Properties predicted by machine learning for materials that may not exist.

## 1L-HfS2 supported on ZrN(100)
ML-r2SCAN+rVV10 with HSE06 band edges results
remark: this method failed a lab check
ΦBn: 0.22 eV

## amorphous Ta71Sr19Ti10 oxide
ML-DFT-r2SCAN results
remark: a learned potential made the glass
static dielectric constant ε0: 18.2